Estimates for ideal, clean interfaces

Calculations on hexagonal BaAgSb (0001) with an orthorhombic SiS2 (100) overlayer with ML-estimated r2SCAN+rVV10 yield a work per unit area to separate the interface into two free surfaces of 0.3 J/m2. With ML-estimated r2SCAN+rVV10, we obtain for cubic Fe (100) with a trigonal Ta2C (01-11) overlayer a work per unit area to separate the interface into two free surfaces of 4 J/m2. Calculations on FeB-type ZrGe (110) with a fluorite-type PtIn2 (110) overlayer with ML-estimated r2SCAN+rVV10 yield a work per unit area to separate the interface into two free surfaces of 1.9 J/m2. With ML-estimated r2SCAN+rVV10, we obtain for tetragonal GeO2 (110) with an orthorhombic YCuS2 (100) overlayer a work per unit area to separate the interface into two free surfaces of 1.5 J/m2.